Estimates, from a fitted model

# ML-estimated band-gap energy [eV]; ML-estimated Debye temperature [K]; ML-estimated Young's modulus [GPa]
Ba1.512Sr0.3H2.618Br: 3.1 235 47.2
AgSb3PbS6: 1.4 185 38.2
BaGa2.8Al1.2Se7: 2.9 228 56
Sb5Se7I: 1.2 166 34.5
InCu0.83Ag0.17Te2: 0.9 188 49.4
hexagonal Co0.85Cu0.15O [P63mc, #186]: 2.2 424 131
Mn0.988P0.012O: 3.8 507 147
NaBe4P3: 1.7 565 99
AlSn0.2BPb0.8O4: 3.9 407 122
trigonal Rb3As5O9 [P31m, #157]: 3.8 200 24.9
Cd0.67Fe0.33S: 1.8 233 55
CsGeSb: 0.75 163 31.5
K2Mn1.9Zn0.1Se3O12: 2.9 301 51
cubic Cs2Sn0.89In0.08I5.92 [Fm-3m, #225]: 1.2 97.2 13.0
SrNiSO: 1.0 294 83
Ag2MgGeS4: 2.7 247 47.7
Nb0.05Pt1.95AlCrO8: 1.1 494 239
BrH5SiON2: 5.8 323 29.6
Ba5Sb4O15: 3.8 376 138
Y5HO8: 5.5 476 173
NaIn5Se2S6: 2.2 227 53
Sr2Co(SH)6: 2.6 297 43.4
Ga12H7ClI3: 2.5 186 28.1
La3NdO6: 5.0 350 127
GdV1.95Fe0.05BiO8: 2.5 344 102
Mn2S2O13: 1.8 287 32.9
Bi1.8Al0.2AsSe2: 0.43 175 52
BaDy1.94In0.06Te4 [Pnma]: 1.3 178 53
orthorhombic CsDyGeSe4 [P212121, #19]: 2.2 162 29.8
Si0.03B0.97: 1.8 1251 375
cubic Ga0.81As0.134In0.19Sb0.866 [F-43m, #216]: 0.54 257 77
Gd1.24Sc0.76Se3: 1.1 245 82